Output of a DFT surrogate (not first-principles results)

With ML-r²SCAN+rVV10, we obtain for Rb2NaIn3Te6 (space group Ibam, orthorhombic) (remark: without LO-TO splitting) a highest Γ-point phonon frequency of 207 cm-1.
With ML-r²SCAN+U, we obtain for BaBiFeTiO6 (space group R3, rhombohedral) (remark: without LO-TO splitting) a highest Γ-point phonon frequency of 743 cm-1.
Calculations on YbPdAs (space group P63/mmc) with ML-r2SCAN meta-GGA (remark: without LO-TO splitting) yield a highest Γ-point phonon frequency of 216 cm-1.
Calculations on Mg2HgS3 (space group Cmc2_1, orthorhombic) with ML-r²SCAN+rVV10 (remark: without LO-TO splitting) yield a highest Γ-point phonon frequency of 357 cm-1.
Calculations on HgZn3Te4 (space group P-43m, cubic) with ML-r2SCAN meta-GGA (remark: without LO-TO splitting) yield a highest Γ-point phonon frequency of 176 cm-1.
Calculations on W3Te2Se4 (space group C2/c, monoclinic) with ML-r²SCAN+rVV10 (remark: without LO-TO splitting) yield a highest Γ-point phonon frequency of 300 cm-1.
With ML-r²SCANh, we obtain for CdGaAlSiAs4 (space group I-4) (remark: without LO-TO splitting) a highest Γ-point phonon frequency of 400 cm-1.
Calculations on BaIn2Te2Se2 (space group Cccm, orthorhombic) with ML-r²SCAN+rVV10 (remark: without LO-TO splitting) yield a highest Γ-point phonon frequency of 225 cm-1.
With ML-r²SCAN+rVV10, we obtain for Pd3V2S8 (space group Pbam, orthorhombic) (remark: without LO-TO splitting) a highest Γ-point phonon frequency of 446 cm-1.
Calculations on ZnSn2HgTe4 (space group P2_1, monoclinic) with ML-r²SCAN+rVV10 (remark: without LO-TO splitting) yield a highest Γ-point phonon frequency of 176 cm-1.
Calculations on Sr3VO4 (space group Pm-3m, cubic) with ML-r²SCAN+U (remark: without LO-TO splitting) yield a highest Γ-point phonon frequency of 401 cm-1.
With ML-r²SCAN+rVV10, we obtain for Ba4TeS3 (space group Aem2) (remark: without LO-TO splitting) a highest Γ-point phonon frequency of 206 cm-1.